Estimates from a network trained on simulations (not calculations).

When β-Li2BeSiO4 is calculated with ML-HSE, the estimated energy gap is 8.17 eV.
We ran ML-HSE on Y2Te (P-3m1) and found that its estimated energy gap is 0.00 eV.
When Na2LaBiS4 (P2/m) is calculated with ML-HSE, the estimated energy gap is 2.65 eV.
When Al2ZnSiP2N2 (P-1) is calculated with ML-HSE, the estimated energy gap is 2.24 eV.
When NSb (Pnnm) is calculated with ML-HSE06 with spin-orbit coupling, the estimated energy gap is 0.86 eV.
When SrCaCdO3 (Pnma) is calculated with ML-G0W0 with spin-orbit coupling, the estimated energy gap is 3.78 eV.
When Rb2CaAt2Cl2 (I4/mmm) is calculated with ML-HSE, the estimated energy gap is 4.38 eV.
When V5Cr4Al (P4/mmm) is calculated with ML-HSE, the estimated energy gap is 0.00 eV.
We ran ML-GW (G0W0 from r2SCAN) on Ca11Hg4SnTe16 (I-42m) and found that its estimated energy gap is 1.24 eV.
When MgPd4Te (Amm2) is calculated with ML-HSE, the estimated energy gap is 0.00 eV.
We ran ML-HSE on (ClH4)2(Cl2H6)(SSe4)2 (P-1) and found that its estimated energy gap is 1.97 eV.
We ran ML-HSE on Bi2MgSe4 (Fd-3m) and found that its estimated energy gap is 1.70 eV.
When AlF (I4mm) is calculated with ML-HSE, the estimated energy gap is 0.00 eV.
When ScPSe2S2 (P-1) is calculated with ML-G0W0 with spin-orbit coupling, the estimated energy gap is 2.70 eV.
When CsRbDyFeSe3O (P1) is calculated with ML-HSE (remark: 4f levels left out), the estimated energy gap is 2.36 eV.
We ran ML-HSE on CaNaCuSe2 (Cmme) and found that its estimated energy gap is 2.50 eV.
We ran ML-HSE on Sr3BeIr2O9 (C2/c) and found that its estimated energy gap is 0.62 eV.
We ran ML-HSE on ordered Zn0.125Hg0.875PdO2 (P1) and found that its estimated energy gap is 1.23 eV.
We ran ML-G0W0 from HSE06 with spin-orbit coupling on Mg2InO2(BO3) (Pbam) and found that its estimated energy gap is 6.23 eV.
When Ho24Al7IrO48 (P1) is calculated with ML-HSE (remark: 4f levels left out), the estimated energy gap is 3.03 eV.
When La3Sc7Ga22N32 (Pmc21) is calculated with ML-HSE, the estimated energy gap is 2.90 eV.
We ran ML-HSE on SbSnTe3 (P-31m) and found that its estimated energy gap is 0.00 eV.
When PbLaY3Ge3O13 (P63) is calculated with ML-HSE, the estimated energy gap is 5.19 eV.
When BaDy2O4 (P-1) is calculated with ML-HSE (remark: 4f levels left out), the estimated energy gap is 4.79 eV.